Estimates, from a fitted model

# ML-estimated energy gap [eV]; ML-estimated formation enthalpy [eV/at.]
RbLaZnSe<sub>3</sub> (rubidium lanthanum zinc selenide): 2.74 -1.64
LuCeTe<sub>3</sub> (lutetium cerium telluride) [Pnma]: 0.66 -1.59
BaV<sub>2</sub>Zn<sub>3</sub>H<sub>2</sub>Se<sub>10</sub>: 1.44 -0.78
Ce<sub>0.09</sub>Zr<sub>0.91</sub>S<sub>1.926</sub> (cerium zirconium sulfide): 1.58 -1.84
BiCoVO<sub>5</sub> (bismuth cobalt vanadium oxide): 1.81 -1.81
NaSc4NdGe9O26: 5.22 -2.62
Sr<sub>2</sub>OsFeO<sub>6</sub> (strontium osmium iron oxide): 1.14 -2.29
RbIn5FeAs: 0.13 -0.19
Dy<sub>2</sub>MnNiO<sub>6</sub> (dysprosium manganese nickel oxide): 1.65 -2.85
Zn<sub>3</sub>As<sub>2</sub>H<sub>4</sub>O<sub>10</sub> [C2/c]: 4.50 -1.48
Sm2SO6 [P212121]: 6.40 -3.03
Si<sub>0.03</sub>Sn<sub>0.97</sub>Se<sub>2</sub>: 1.18 -0.42
AgH: 2.02 0.19
BiO<sub>3</sub>Zn: 1.82 -1.33
Lu<sub>2</sub>MnZnO<sub>6</sub> (lutetium manganese zinc oxide) [P2<sub>1</sub>/c]: 2.14 -2.90
NiF<sub>1.8</sub>H<sub>0.2</sub> [P4<sub>2</sub>/mnm]: 5.65 -2.08
Cs<sub>0.01</sub>Rb<sub>0.99</sub>AuCl<sub>4</sub> (cesium rubidium gold chloride): 2.38 -1.06
FeNiO<sub>2</sub> (iron nickel oxide): 2.46 -1.37
Ga<sub>1.96</sub>Cu<sub>0.04</sub>S<sub>2.95</sub> (gallium copper sulfide): 2.79 -1.02
HgErAgS<sub>3</sub> (mercury erbium silver sulfide): 2.16 -1.05
Ge<sub>0.9</sub>C<sub>0.1</sub>N<sub>2</sub>: 3.65 0.07
Sr<sub>3</sub>V<sub>2</sub>(SeO<sub>4</sub>)<sub>4</sub>: 2.74 -2.04
RbPtCl<sub>3</sub> (rubidium platinum chloride): 2.25 -1.25
Tl<sub>6</sub>Ni(TeO<sub>5</sub>)<sub>2</sub>: 2.41 -1.02